Calculated results with some random noise added

Substitutional fluorine on the oxygen site complexed with substitutional magnesium on the hafnium site (F_O–Mg_Hf) in polar orthorhombic hafnium oxide (Pca2_1) was studied in approximate HSE06 (remark: the host may rearrange around F_O–Mg_Hf(+1)), where its (+/−) defect level above the top of the valence band equals 0.96 eV.